NbCoB4 (Pbam) by ML-DFT (r2SCAN) → bulk elastic modulus 279 GPa
Ga5As3Se3 (Pmm2) by ML-DFT (r2SCAN) → bulk elastic modulus 51.2 GPa
BaRhZn2 (R-3m) by ML-DFT (r2SCAN) → bulk elastic modulus 56 GPa
Hf5Ru19P12 (P-62m) by ML-DFT (r2SCAN) → bulk elastic modulus 254 GPa
Pt2Ag2Ti (P63/mmc) by ML-DFT (r2SCAN) → bulk elastic modulus 161 GPa
ScTi3Co8C4 (R-3m) by ML-DFT (r2SCAN) → bulk elastic modulus 210 GPa
FeMnO2 (Pnnm) by ML-r2SCAN+U → bulk elastic modulus 140 GPa
Sc7BeIn4Se17 (I-42d) by ML-r2SCAN+rVV10 → bulk elastic modulus 57 GPa